Machine-learning estimates, not calculations

crystal  theory  remark  work of separation [J/m²]
Mo₂B (001) [I4/mcm]/V₃Sn (100) [Pm3̄n]  surrogate r²SCAN+rVV10  -  4.88
molybdenum disilicide-structured MoSi₂ (101) with a Ca (111) overlayer  surrogate r²SCAN+rVV10  this method has passed no lab check, and failed one on pairs that react  2.35
P63/mcm Zr5Si3(10-10) on P-6m2 MoP(10-10)  surrogate r²SCAN+rVV10  -  3.93
Fm-3m Li3Sb(111) on Cmce KO(111)  surrogate r²SCAN+rVV10  -  0.84
LiZn (111) [Fd3̄m]/Ba₃SnO (111) [Pm3̄m]  surrogate r²SCAN+rVV10  -  1.04
Y₃Ge₅ (001) [Fdd2]/FeAl₃Si₂ (001) [Pbcn]  surrogate r²SCAN+rVV10  -  2.18
SrHfO₃ (010) [Pnma]/FeAs₂ (101) [Pnnm]  surrogate r²SCAN+rVV10  -  1.3
K₂S₃ (100) [Cmc2₁]/HfO₂ (100) [P4₂/nmc]  surrogate r²SCAN+rVV10  -  0.77
V-ended A15-structured V₃Si (001) with a Ni (111) overlayer  surrogate r²SCAN+rVV10  this method has passed no lab check, and failed one on pairs that react  4.31
NiSi₂ (110) [Fm3̄m]/MgF₂ (100) [P4₂/mnm]  surrogate r²SCAN+rVV10  this method failed a lab check: work of separation  0.26
V₃Sn (111) [Pm3̄n]/WSi₂ (110) [I4/mmm]  surrogate r²SCAN+rVV10  -  4.12
Pm-3n Mo3Ge(100) on Pnma Ca2Ge(001)  surrogate r²SCAN+rVV10  this method failed a lab check: work of separation  2.18
Rh₂P (110) [Fm3̄m]/ZrN (100) [Fm3̄m]  surrogate r²SCAN+rVV10  -  2.52
W (110) [Pm3̄n]/PtTe (0001) [R3̄m]  surrogate r²SCAN+rVV10  -  2.27
Mo₃Ga (110) [Pm3̄n]/Pd₅B₂ (100) [C2/c]  surrogate r²SCAN+rVV10  -  4.19
YGe (001) [Cmcm]/Sc₅Ge₃ (101̄0) [P6₃/mcm]  surrogate r²SCAN+rVV10  -  2.27